Surrogate-model predictions

We ran estimated HSE06 on vacancy-assisted S on O sites (with V_O) with charge 0 in GeO2 (space group P42/mnm) (rutile) and found that its migration enthalpy is 3.87 eV.
When In occupying one Al site directly beside the Hf-on-Al substitution in θ-Al2O3 is calculated with ML-estimated HSE06, the binding energy (positive if they attract) (Hf_Al(-1) + In_Al(0) → Hf_Al–In_Al(-1)) is 0.5 eV.
We ran surrogate HSE06 on a nearest-neighbor pair of substitutional molybdenum on the indium sublattice and beryllium in place of one indium atom in zinc-blende InP (space group F-43m) (remark: shallow levels aren't counted) and found that its +2/+1 level, VBM-referenced is 0.45 eV.
We ran ML-predicted HSE06 on the Cu_i defect directly beside an extra Cl atom between lattice sites in diamond cubic Si (remark: shallow levels aren't counted) and found that its location of ε(+1/0) above the valence band edge is 0.7 eV.
When the 1NN complex of Ag occupying one Hf site with the O_i defect in monoclinic HfO2 is calculated with ML-predicted HSE06, the binding energy when E_F lies at the conduction band's bottom is -0.64 eV.
When vacancy-mediated La_Zn (V_Zn partner) in charge state -1 in zinc-blende ZnS is calculated with ML-predicted r2SCAN, the rate-limiting migration barrier is 1.8 eV.
We ran ML-DFT-HSE06 on a Zr substitutional on Be next to vanadium at an interstitial site in wurtzite beryllium oxide (remark: shallow levels aren't counted) and found that its (1-/0) charge transition level above the VBM is 7.44 eV.
When substitutional Ta on the Zr site directly beside Br occupying one O site in HfZrO4 (space group Pc) (an ordered alloy) is calculated with surrogate HSE06 (remark: shallow levels aren't counted), the ε(+1/0) above the valence band maximum is 4.68 eV.